Estimates only: a machine-learned model predicted what each named method would give, and no value below is a calculation or measurement. Some random noise has been added.

For Cu on Si's site next to interstitial Co in zinc-blende SiGe (F-43m, an ordered alloy), we find the ML-predicted HSE06 hybrid DFT binding energy of the complex (energy cost of separating the pair) for neutral pair from neutral constituents to be 1.5 eV.
Estimated pair binding energy (energy cost of separating the pair) for neutral pair from neutral constituents for the tantalum-boron pair (Ta_i–B_Si) in diamond cubic Si (#227) (ML-predicted HSE06 hybrid DFT): about 2.4 eV.
The value we adopt for the ML-predicted HSE06 hybrid DFT complex binding energy (neutral pair from neutral constituents, energy released on pairing) of vanadium on Ge's site next to interstitial Li in zinc-blende SiGe (F-43m, an ordered alloy) is 0.9 eV.
If ML-predicted HSE06 hybrid DFT is used for Y on Ge's site next to interstitial Pd in zinc-blende SiGe (F-43m, an ordered alloy), the resulting pair binding energy (neutral pair from neutral constituents, positive if bound) is 2.2 eV.
When the H(Ge)–C(Ge) center in diamond-cubic Ge (Fd-3m) is treated with ML-predicted HSE06 hybrid DFT, the Eb (neutral pair from neutral constituents, positive means attraction) is 0.27 eV.
[ML-predicted HSE06 hybrid DFT] The binding energy Eb (neutral pair from neutral constituents, energy released on pairing) for substitutional Au adjacent to substitutional Y in α-germanium is 1.8 eV.
The short answer is that the ML-predicted HSE06 hybrid DFT complex binding energy (positive if bound) for neutral defects for a tungsten interstitial defect complexed with a substitutional strontium impurity at the germanium site in zincblende SiGe (F-43m, #216, alloy in an ordered configuration) is 2.2 eV.
Checked the ML-predicted HSE06 hybrid DFT Eb (neutral defects, energy cost of separating the pair) for a complex of a Cu interstitial defect and Co replacing Si in zinc blende Si0.5Ge0.5 (chemically ordered alloy) and got about 2.18 eV.
According to ML-predicted HSE06 hybrid DFT, the pairing energy (positive = bound) for neutral defects for the B–Co complex (B$_{i}$–Co$_{Si}$) in zinc-blende Si$_{0.5}$Ge$_{0.5}$ (F-43m, No. 216, an ordered alloy) equals about 2.7 eV.
System: the F_i defect trapped by a complex of one vacancy and one Bi on adjoining lattice sites in diamond cubic Si (Fd-3m) (remark: all defects neutral); functional: ML-predicted HSE06 hybrid DFT; binding energy of the added interstitial: 2.42 eV.
The ML-predicted HSE06 hybrid DFT prediction for the E$_{bind}$ for neutral pair from neutral constituents (positive if bound) of substitutional carbon on the germanium site neighboring substitutional antimony on the germanium site in zinc-blende Si$_{0.5}$Ge$_{0.5}$ (an ordered alloy) is 0.5 eV.
According to ML-predicted HSE06 hybrid DFT, the binding energy of the complex for neutral pair from neutral constituents (energy released on pairing) for the Br–Mo complex (Br_Ge–Mo_Ge) in germanium equals 1.6 eV.
For a C substitutional on Ge next to a Co substitutional on Si in zinc-blende SiGe (atomically ordered alloy), the pairing energy (positive = bound) for neutral defects expected from ML-predicted HSE06 hybrid DFT is 0.83 eV.
Based on ML-predicted HSE06 hybrid DFT, the binding energy (positive if they attract) (between neutral defects) for the Fe_Ge–Ga_Ge complex in zinc-blende Si₀.₅Ge₀.₅ (F4̄3m, ordered alloy phase) is estimated at 0.5 eV.
Evaluating the binding energy of the complex for neutral defects (energy released on pairing) for a H–Zr defect pair (H_i–Zr_i) in germanium with ML-predicted HSE06 hybrid DFT gives 1.9 eV.
